Surrogate-model predictions

According to estimated HSE06, a nearest-neighbor pair of In at a C site and Al substituting for Si in 4H-SiC has a pair binding energy at total charge -2 of -0.74 eV.

According to ML-HSE06, a complex of oxygen substituting for arsenic and oxygen at an arsenic site in zinc-blende GaAs (remark: shallow levels aren't counted) has a +2/0 thermodynamic level (from VBM) of 0.48 eV.

According to ML-estimated HSE06, the Ca_In-Sr_Zn complex in InGaZnO4 [P2/m] (an ordered alloy) has a binding energy of the 0 complex of 0.18 eV.

At the ML-estimated HSE06 level, one Ge atom in place of a host Zr atom in the first coordination shell of Sr at a site normally held by Hf in HfZrO4 [Pc] (an ordered alloy) shows a binding energy for Ge_Zr(0) + Sr_Hf(0) → Ge_Zr–Sr_Hf(0) of 1.02 eV.

At the estimated HSE06 level, the Lu_W-V_W pair in bulk 2H-WSe2 shows a fixed-charge binding energy (q = 0) of 1.93 eV.

According to estimated HSE06, a nearest-neighbor pair of titanium replacing an indium atom and lutetium on the indium site in zinc-blende InP [F-43m] has a binding energy (positive if they attract) (between neutral defects) of 0.03 eV.

At the ML-estimated HSE06 level, the first-neighbour pair formed by Sc occupying one Si site and substitutional C on the O site in α-quartz SiO2 shows a binding energy of the complex formed via C_O(+1) + Sc_Si(-1) → C_O–Sc_Si(0) of 2.26 eV.

According to surrogate HSE06, the Zr_Mg-F_i complex in rock-salt MgO (remark: shallow levels aren't counted) has a +2/+1 thermodynamic level below the CBM of 6.36 eV.

At the ML-r2SCAN level, La on Si moving with a neighbouring V_Si in CoSi2 (fluorite-type) shows a migration barrier of 2.5 eV.

According to ML-estimated HSE06, the Ag_Si-Cr_i pair in diamond cubic Si [Fd-3m] has a binding energy of the complex formed via Ag_Si(0) + Cr_i(+1) → Ag_Si–Cr_i(+1) of 1.03 eV.

According to estimated r2SCAN, Hf interstitial with charge +2 in TiO2 (anatase) has a migration energy of 1.6 eV.

According to ML-HSE06, lithium replacing an aluminum atom next to sodium at an aluminum site in alpha-Al2O3 has a binding energy with the Fermi level at mid-gap of -1.69 eV.

At the ML-estimated HSE06 level, a vacancy of P next to interstitial O in zinc-blende GaP [F-43m] (remark: shallow levels aren't counted) shows a transition level above valence band (+1/-1) of 1.23 eV.

According to ML-HSE06, the V_O-Li_i complex in cubic Y2O3 [Ia-3] has an energy released by the reaction v_O(-1) + Li_i(0) → v_O–Li_i(-1) of 0.86 eV.

At the ML-predicted hybrid DFT (HSE06) level, a defect pair of a Sc-on-Hf substitution and a vanadium interstitial defect in monoclinic hafnia shows a binding energy (Sc_Hf^{1-} + vanadium_i^{1+} ⇌ (Sc_Hf–vanadium_i)^{0}, positive if bound) of 0.58 eV.

At the surrogate HSE06 level, interstitially diffusing Hf with charge +1 in Ge [Fd-3m] (diamond-cubic) shows a kinetic barrier to long-range diffusion of 1.93 eV.

According to ML-predicted HSE06, C substituting for S adjacent to substitutional Si on the S site in bulk 2H-WS2 has a binding energy (Fermi level at mid-gap) of 1.07 eV.

At the surrogate r2SCAN level, interstitial In diffusion in GeO2 [P42/mnm] (rutile, charge +1) shows a migration energy of 0.57 eV.

At the ML-predicted r2SCAN level, F on O moving with a neighbouring V_O carrying total charge +3 in bixbyite Sc2O3 shows a migration barrier of 1.05 eV.

According to ML-predicted HSE06, a complex of sulfur at an oxygen site and substitutional tungsten on the indium sublattice in c-In2O3 (remark: shallow levels aren't counted) has a transition level above valence band (+7/+5) of 0.06 eV.

At the ML-estimated HSE06 level, a V_Al vacancy next to an extra, interstitial H atom in zinc-blende AlAs (remark: shallow levels aren't counted) shows a ε(0/-1) referenced to the valence band edge of 0.76 eV.

According to surrogate HSE06, the +2 state of C atom at an interstitial site in Cu2O (cuprite) has an activation energy for migration of 1.17 eV.

According to ML-predicted HSE06, S on O moving with a neighbouring V_O with charge +2 in LiTaO3 [R3c] (rhombohedral) has an energy barrier for diffusion (excluding formation) of 2.01 eV.

According to estimated HSE06, Zn on the B sublattice adjacent to one Si atom in place of a host B atom in zinc-blende BAs has a binding energy of the 0 complex of 0.44 eV.